# A fitted model's guesses for materials that may not exist (not simulated directly)

| compound | symmetry | system | method | remark | result |
|---|---|---|---|---|---|
| R-3 MgTiO3(01-12) on R-3 MgTiO3(01-12), fit 2 | - | - | ML-r2SCAN+rVV10 | this method failed a lab check | work of separation (WoS) 3.25 J/m² |
| TaFe4Si2 | Pnnm | (110) surface | ML-r²SCAN | - | r²SCAN ΔE_ads(O) -1.84 eV |
| AlCo4Ac3 | I4/mmm | (114) surface | ML-r²SCAN | - | vacuum work function 2.80 eV |
| SnZr2O2 | I4/mmm | - | ML-r²SCAN | - | rigidity modulus 50 GPa |